Estimates only: a machine-learned model predicted what each named method would give, and no value below is a calculation or measurement. Some random noise has been added.

For the dopant-decorated vacancy Te4V in diamond-cubic Ge (Fd-3m) after capturing a single Ni interstitial, the ML-HSE06 attachment energy (one extra neutral interstitial joining a neutral cluster, positive if bound) is about 1.2 eV.
ML-HSE06 | an extra W atom between lattice sites trapped by the dopant-decorated vacancy As2V in α-Ge (remark: all defects neutral) | interstitial-to-cluster binding energy | about 2.80 eV
This section concerns the (P_Ge–Cuᵢ) defect complex in zinc-blende SiGe (ordered arrangement of the alloy atoms), whose pair binding energy (energy released on pairing) for neutral pair from neutral constituents in ML-HSE06 is 0.1 eV.
The Eb (neutral pair from neutral constituents, energy released on pairing) that ML-HSE06 assigns to Co on Si's site next to interstitial B in zinc-blende SiGe (F-43m, an ordered alloy) is 2.51 eV.
Note on the ruthenium-cadmium pair (Ru_Si–Cd_Si) in zinc blende SiGe (F4̄3m, an ordered alloy): binding energy (positive if they attract) (between neutral defects) with ML-HSE06 is about 0.1 eV.
Q: What is the ML-HSE06 binding energy of the complex (isolated defects minus complex) for neutral defects for the Re–O complex (Re_Ge–O_Ge) in germanium (Ge)? A: 2.1 eV.
With the ML-HSE06 functional, the incremental interstitial binding energy for the complex formed when an extra Pt atom between lattice sites joins a cluster of four Si substituted next to a vacancy in germanium (remark: all defects neutral) works out to 5.1 eV.
Q: What is the ML-HSE06 interstitial detachment energy (cost of moving the added interstitial far from the cluster, all species neutral) for the complex formed when an extra B atom between lattice sites joins a vacancy whose nearest neighbours include one Ga in diamond cubic Si (Fd-3m)? A: 6.4 eV.
For the pair binding energy (neutral pair from neutral constituents, positive means attraction) for W on Si's site next to interstitial Zn in diamond cubic Si (Fd-3m), the ML-HSE06 value is 1.9 eV.
ML-HSE06 puts the binding energy of the complex (neutral pair from neutral constituents, positive if bound) for a Cu–Re defect pair (CuGe–ReGe) in diamond-cubic Ge at 0.4 eV.
For the (Zn$_{Si}$–Ag$_{i}$) defect complex in diamond cubic Si, the ML-HSE06 complex binding energy for neutral pair from neutral constituents (isolated defects minus complex) is 1.9 eV.
The binding energy (positive if they attract) (between neutral defects) obtained with ML-HSE06 for the Re_Ge–Bi_Ge pair in Ge is about 0.8 eV.
Applied to interstitial O next to interstitial Ti in diamond cubic Si (Fd-3m), ML-HSE06 gives the binding energy of the complex (neutral pair from neutral constituents, energy cost of separating the pair) as about 0.4 eV.
The ML-HSE06 data give the stepwise interstitial binding energy for the complex formed when one Mo atom in an interstitial position joins a monovacancy with three Se substituted in its first shell in diamond cubic silicon (remark: all defects neutral) as 1.3 eV.
